Surrogate-model predictions

When a H_i interstitial beside P in place of one Si atom in α-quartz SiO2 (space group P3221) is calculated with ML-predicted HSE06, the binding energy for P_Si(-1) + H_i(-1) → P_Si–H_i(-2) is 0.09 eV.